crystal & space group & theory & crystal binding energy relative to isolated atoms [eV atom⁻¹] \\
\hline
Tb3In3Cu2S7N3 & C2 & ML-r2SCAN meta-GGA & 4.61 \\
Sc2GeSe & P4/mmm & ML-r²SCAN+rVV10 & 5.21 \\
Zr$_{3}$Al$_{3}$C & Fd$\bar{3}$m, No. 227 & ML-r2SCAN meta-GGA & 5.72 \\
Pd$_{2}$RbBi & Fm$\bar{3}$m, No. 225 & ML-r2SCAN meta-GGA & 3.00 \\
KLi$_{4}$Zr$_{2}$Ag$_{3}$O$_{12}$ & P$\bar{1}$, No. 2 & ML-r2SCAN meta-GGA & 4.54 \\
SrPtSn$_{6}$ & P4/mmm, No. 123 & ML-r2SCAN meta-GGA & 3.65 \\
TlAg$_{9}$ & R$\bar{3}$m, No. 166 & ML-r²SCAN+rVV10 & 2.98 \\
MgRhGa & Pnma, No. 62 & ML-r2SCAN meta-GGA & 3.91 \\
Ti$_{5}$VSi$_{4}$ & Pmma, No. 51 & ML-r2SCAN meta-GGA & 5.41 \\
Rh$_{2}$H & Fdd2, No. 43 & ML-r2SCAN meta-GGA & 4.36 \\
Ti$_{3}$MoAl$_{2}$ & Cmmm, No. 65 & ML-r2SCAN meta-GGA & 4.90 \\
SrKAuS3 & Pnma & ML-r2SCAN meta-GGA & 3.72 \\